Surrogate-model predictions

Within estimated r2SCAN+rVV10, P63/mmc V2AlC(10-10) on Im-3m V(110) is found to have a work of interfacial separation of 4.22 J/m².
Within estimated r2SCAN+rVV10, cubic LiBr(100) covered by CsCl-type TmTl(111) (remark: this method failed a lab check: work of separation) is found to have a work of interfacial separation of 0.57 J/m².
tetragonal ZnF2(100) covered by tetragonal MoSi2(001) was studied in estimated r2SCAN+rVV10 (remark: this method failed a lab check: work of separation), where its work of interfacial separation equals 1.65 J/m².
hexagonal Zn(0001) covered by 413 MAX phase AlTi4N3(0001) was studied in estimated r2SCAN+rVV10, where its work of interfacial separation equals 3.34 J/m².
Within estimated r2SCAN+rVV10, a film of La(001) on LiCl(001) (remark: this method failed a lab check: a work of adhesion's change between two substrates) is found to have a work of separation (WoS) of 0.34 J/m².
a film of Ir(001) on BaO-terminated BaSnO3(001) was studied in estimated r2SCAN+rVV10 (remark: this method failed a lab check: a work of adhesion's change between two substrates), where its work of separation (WoS) equals 1.02 J/m².
Fm-3m TiN(100) on P63/mmc Mg(10-11) was studied in estimated r2SCAN+rVV10, where its work of interfacial separation equals 1.59 J/m².
CsCl-type ThTe(111) covered by monoclinic MoO2(100) was studied in estimated r2SCAN+rVV10, where its work of interfacial separation equals 2.83 J/m².
tetragonal GeO2(100) covered by NaTl-type LiGa(100) was studied in estimated r2SCAN+rVV10 (remark: this method failed a lab check: work of separation), where its work of interfacial separation equals 1.21 J/m².
rhombohedral YOF(0001) covered by monoclinic NbTe2(20-1) was studied in estimated r2SCAN+rVV10 (remark: this method failed a lab check: work of separation), where its work of interfacial separation equals 0.38 J/m².
Within estimated r2SCAN+rVV10, P63/mmc Pt2B(0001) on P63/mmc MoSe2(0001) (remark: this method failed a lab check: work of separation) is found to have a work of interfacial separation of 0.91 J/m².
Within estimated r2SCAN+rVV10, hexagonal LaZn5(10-10) covered by hexagonal NbB2(11-20) is found to have a work of interfacial separation of 3.19 J/m².
Within estimated r2SCAN+rVV10, TiO2(101) (I4_1/amd) covered by cubic HfRu(110) (remark: this method failed a lab check: work of separation) is found to have a work of interfacial separation of 2.15 J/m².
P-6m2 WC(11-20) on Pm-3m VIr3(100) was studied in estimated r2SCAN+rVV10, where its work of interfacial separation equals 5.58 J/m².
Within estimated r2SCAN+rVV10, orthorhombic Sr2Nb2O7(010) covered by cubic RhSi(110) (remark: this method failed a lab check: work of separation) is found to have a work of interfacial separation of 0.71 J/m².
Within estimated r2SCAN+rVV10, bcc V(100) covered by orthorhombic SrSn(010) is found to have a work of interfacial separation of 1.35 J/m².
Within estimated r2SCAN+rVV10, Cmcm ScGe(010) on R-3m Ba3As2O8(01-12) (remark: this method failed a lab check: work of separation) is found to have a work of interfacial separation of 1.03 J/m².
Within estimated r2SCAN+rVV10, cubic ScPtSb(110) covered by β′-NbRu(111) (remark: this method failed a lab check: work of separation) is found to have a work of interfacial separation of 3.21 J/m².
cubic GaAs(110) covered by cubic Laves phase PrPt2(110) was studied in estimated r2SCAN+rVV10 (remark: this method failed a lab check: work of separation), where its work of interfacial separation equals 1.91 J/m².
tetragonal Cu2ZnGeS4(001) covered by cubic RbBr(100) was studied in estimated r2SCAN+rVV10, where its work of interfacial separation equals 0.32 J/m².
rhombohedral KPrO2(10-14) covered by CrB-type TaB(111) was studied in estimated r2SCAN+rVV10 (remark: this method failed a lab check: work of separation), where its work of interfacial separation equals 1.07 J/m².
Within estimated r2SCAN+rVV10, hexagonal HfB2(10-11) covered by orthorhombic Hf3AlN(001) is found to have a work of interfacial separation of 3.21 J/m².
Within estimated r2SCAN+rVV10, Sr(001) on C(110) (diamond structure) (remark: this method failed its lab check) is found to have a work of separation (WoS) of 2.23 J/m².
Within estimated r2SCAN+rVV10, fluorite-type NiSi2(110) covered by tetragonal Hf2Ge(112) is found to have a work of interfacial separation of 3.07 J/m².